Surrogate-model predictions

| Crystal | Functional | Remark | Work of separation [J m-2] |
|---|---|---|---|
| Os (0001)/NiAs (10-11) junction | ML-predicted r2SCAN+rVV10 | - | 3.4 |
| CdBr2 (0001)/Mg2NF (101) junction | ML-predicted r2SCAN+rVV10 | - | 0.4 |
| CuSe2 (010)/c-BN (110) junction | ML-predicted r2SCAN+rVV10 | this method failed a lab check: work of separation | 0.4 |
| Ga(010) on Al-ended V2AlC(0001) (211 MAX structure) | ML-predicted r2SCAN+rVV10 | this method has passed no lab check, and failed one on pairs that react | 2.1 |
| LaCuOS (102)/InP (110) junction | ML-predicted r2SCAN+rVV10 | - | 0.8 |
| NiSb (10-11)/YGa2 (0001) junction | ML-predicted r2SCAN+rVV10 | - | 3 |
| Sr (0001)/TaNi3 (010) junction | ML-predicted r2SCAN+rVV10 | - | 2.6 |
| Sb (0001) coating on HfGeO4 (001) | ML-predicted r2SCAN+rVV10 | this method failed a lab check: a work of adhesion's change between two substrates | 0.3 |